Surrogate-model predictions

compound & theory & work per unit area to separate the interface into two free surfaces [J/m^2] \\
\hline
RuSb$_{2}$(110) deposited on ZrS$_{2}$(0001) & ML-estimated r2SCAN+rVV10 & 0.39 \\
LaOCl(001) deposited on Sr$_{2}$ZnN$_{2}$(001) & ML-estimated r2SCAN+rVV10 & 0.34 \\